{"compound": "CdO(100)/MnTiO3(0001) heterostructure", "method": "ML-r2SCAN+rVV10 with HSE06 band edges", "barrier height for holes going from the film to the substrate [eV]": -0.37}
{"compound": "InGaP2(112) [zincblende (110)]/KPrS2(0001) heterostructure", "method": "ML-r2SCAN+rVV10 with HSE06 band edges", "remark": "4f levels left out", "barrier height for holes going from the film to the substrate [eV]": -1.18}
{"compound": "Sb2S3(100)/CoCr2O4(110) heterostructure", "method": "ML-r2SCAN+rVV10 with HSE06 band edges", "barrier height for holes going from the film to the substrate [eV]": 0.53}
{"compound": "CaCO3(10-14)/SrAl4O7(110) heterostructure", "method": "ML-r2SCAN+rVV10 with HSE06 band edges", "barrier height for holes going from the film to the substrate [eV]": -0.15}
{"compound": "Ca3SiO(100)/Cu2ZnSnS4(100) heterostructure", "method": "ML-r2SCAN+rVV10 with HSE06 band edges", "barrier height for holes going from the film to the substrate [eV]": 0.81}
{"compound": "Ga2AsP(001) [zincblende (100)]/ScAlN2(110) [wurtzite (10-10)] heterostructure", "method": "ML-r2SCAN+rVV10 with HSE06 band edges", "barrier height for holes going from the film to the substrate [eV]": 1.83}
{"compound": "Cs2S(001)/Ag2SeO4(001) heterostructure", "method": "ML-r2SCAN+rVV10 with HSE06 band edges", "barrier height for holes going from the film to the substrate [eV]": 1.20}
{"compound": "K2Te(110)/tetragonal BaTiO3(110) heterostructure", "method": "ML-r2SCAN+rVV10 with HSE06 band edges", "barrier height for holes going from the film to the substrate [eV]": 1.82}
{"compound": "F-43m BeTe(100) on Fd-3m Ge(111)", "method": "ML-r2SCAN+rVV10 with HSE06 band edges", "barrier height for holes going from the film to the substrate [eV]": -0.87}
{"compound": "P-1 HfZrO4(001) [baddeleyite (001)] on Fm-3m CsF(100)", "method": "ML-r2SCAN+rVV10 with HSE06 band edges", "barrier height for holes going from the film to the substrate [eV]": 1.58}
{"compound": "ThOSe(001)/hexagonal GaN(11-20) heterostructure", "method": "ML-r2SCAN+rVV10 with HSE06 band edges", "barrier height for holes going from the film to the substrate [eV]": 0.42}
{"compound": "WSe2(0001)/In2S3(001) heterostructure", "method": "ML-r2SCAN+rVV10 with HSE06 band edges", "barrier height for holes going from the film to the substrate [eV]": 1.22}
{"compound": "SrSnO3(001)/Ge(100) heterostructure", "method": "ML-r2SCAN+rVV10 with HSE06 band edges", "barrier height for holes going from the film to the substrate [eV]": -3.60}
{"compound": "MgI2(0001)/CaH2(001) heterostructure", "method": "ML-r2SCAN+rVV10 with HSE06 band edges", "barrier height for holes going from the film to the substrate [eV]": -1.81}
{"compound": "LaSF(001)/CuBS2(110) heterostructure", "method": "ML-r2SCAN+rVV10 with HSE06 band edges", "barrier height for holes going from the film to the substrate [eV]": -1.16}
{"compound": "NaScO2(0001)/LaRhO3(100) heterostructure", "method": "ML-r2SCAN+rVV10 with HSE06 band edges", "barrier height for holes going from the film to the substrate [eV]": -0.58}
{"compound": "P-3m1 Er2O2Se(01-11) on P21/m Bi2In4S9(100)", "method": "ML-r2SCAN+rVV10 with HSE06 band edges", "remark": "4f levels left out", "barrier height for holes going from the film to the substrate [eV]": 1.36}
{"compound": "Pn-3m Cu2O(110) on Pn-3m SiC2N4(111), fit 2", "method": "ML-r2SCAN+rVV10 with HSE06 band edges", "barrier height for holes going from the film to the substrate [eV]": 1.83}
{"compound": "SiC2N4(110)/GaSb(100) heterostructure", "method": "ML-r2SCAN+rVV10 with HSE06 band edges", "barrier height for holes going from the film to the substrate [eV]": -2.60}
{"compound": "GdGaO3(100)/Cu2ZnSiTe4(103) heterostructure", "method": "ML-r2SCAN+rVV10 with HSE06 band edges", "remark": "4f levels left out", "barrier height for holes going from the film to the substrate [eV]": -3.41}
{"compound": "Ga7Te10(01-12)/tetragonal BaTiO3(100) heterostructure", "method": "ML-r2SCAN+rVV10 with HSE06 band edges", "barrier height for holes going from the film to the substrate [eV]": 2.68}
{"compound": "TlBiS2(10-11)/rhombohedral Al2O3(01-12) heterostructure", "method": "ML-r2SCAN+rVV10 with HSE06 band edges", "barrier height for holes going from the film to the substrate [eV]": 3.25}
{"compound": "Ho2O2Se(0001)/BaZnOS(001) heterostructure, coincidence cell 2", "method": "ML-r2SCAN+rVV10 with HSE06 band edges", "remark": "4f levels left out", "barrier height for holes going from the film to the substrate [eV]": 0.27}
{"compound": "TlBr(110)/CdGeAs2(101) heterostructure", "method": "ML-r2SCAN+rVV10 with HSE06 band edges", "barrier height for holes going from the film to the substrate [eV]": -1.31}
{"compound": "NaBr(100)/CuGaS2(110) heterostructure", "method": "ML-r2SCAN+rVV10 with HSE06 band edges", "barrier height for holes going from the film to the substrate [eV]": -1.99}
{"compound": "Ba2TiO4(001)/Si2N2O(110) heterostructure", "method": "ML-r2SCAN+rVV10 with HSE06 band edges", "barrier height for holes going from the film to the substrate [eV]": -0.18}
{"compound": "KCl(110)/SiSe2(010) heterostructure", "method": "ML-r2SCAN+rVV10 with HSE06 band edges", "barrier height for holes going from the film to the substrate [eV]": -1.03}
{"compound": "RbLuO2(10-14)/OsAl2(001) heterostructure", "method": "ML-r2SCAN+rVV10 with HSE06 band edges", "barrier height for holes going from the film to the substrate [eV]": -3.73}
{"compound": "NaN3(01-12)/InP(100) heterostructure", "method": "ML-r2SCAN+rVV10 with HSE06 band edges", "barrier height for holes going from the film to the substrate [eV]": -1.90}
{"compound": "NaLuS2(0001)/hexagonal BN(0001) heterostructure", "method": "ML-r2SCAN+rVV10 with HSE06 band edges", "barrier height for holes going from the film to the substrate [eV]": 3.34}
{"compound": "La2Zr2O7(110)/BaS(100) heterostructure", "method": "ML-r2SCAN+rVV10 with HSE06 band edges", "barrier height for holes going from the film to the substrate [eV]": -1.56}
{"compound": "P-3m1 Tm2O2S(0001) on P63/mmc WSe2(0001)", "method": "ML-r2SCAN+rVV10 with HSE06 band edges", "remark": "4f levels left out", "barrier height for holes going from the film to the substrate [eV]": -0.78}